Estimates for ideal, clean interfaces

According to estimated r²SCAN+rVV10, a TaRu(111)/TbHg(100) junction has a work of separation of 3.8 J m-2.
According to estimated r²SCAN+rVV10, a Zr5Te6(10-11)/Cs(100) junction has a work of separation of 0.7 J m-2.
At the estimated r²SCAN+rVV10 level, a tetragonal MoO2(100)/CdO(100) junction (remark: this method failed a lab check: work of separation) shows a work of separation of 0.6 J m-2.
At the estimated r²SCAN+rVV10 level, a PtCoO2(01-12)/TmAu(110) junction shows a work of separation of 3.3 J m-2.
According to estimated r²SCAN+rVV10, Pnma LaGaO3(001) on Fd-3m ZnAl2O4(110) has a work of separation of 3 J m-2.
At the estimated r²SCAN+rVV10 level, P63/mcm Zr5Al3C(10-10) on P63/mmc Ru(10-10) shows a work of separation of 4.6 J m-2.
At the estimated r²SCAN+rVV10 level, a BaNiF6(11-20)/Th2N2Te(101) junction shows a work of separation of 1.9 J m-2.
At the estimated r²SCAN+rVV10 level, P4132 Ta3Al2C(110) on Pm-3m YB6(110) shows a work of separation of 3.5 J m-2.
At the estimated r²SCAN+rVV10 level, a Nb3Sn(100)/Sr3BiN(100) junction (remark: this method failed a lab check: work of separation) shows a work of separation of 1.9 J m-2.
According to estimated r²SCAN+rVV10, Sr(001) on N-ended Ti3AlN(111) (antiperovskite structure) (remark: this method has passed no lab check, and failed one on pairs that react) has a work of separation of 1.8 J m-2.
According to estimated r²SCAN+rVV10, an Ir2Si(001)/ScSi(111) junction has a work of separation of 4 J m-2.
At the estimated r²SCAN+rVV10 level, Pt(111) on top of Hf-terminated orthorhombic perovskite-type SrHfO3(010) (remark: this method failed a lab check: a work of adhesion's change between two substrates) shows a work of separation of 1.5 J m-2.
According to estimated r²SCAN+rVV10, a V2C(110)/Bi12SiO20(110) junction (remark: this method failed a lab check: work of separation) has a work of separation of 3.6 J m-2.
According to estimated r²SCAN+rVV10, a CoAl(110)/MgCu2(110) junction has a work of separation of 3.3 J m-2.
According to estimated r²SCAN+rVV10, a Hf3Te2(001)/PdGe(011) junction has a work of separation of 0.6 J m-2.
At the estimated r²SCAN+rVV10 level, a Fe3Al(100)/LuPO4(110) junction (remark: this method failed a lab check: work of separation) shows a work of separation of 1.1 J m-2.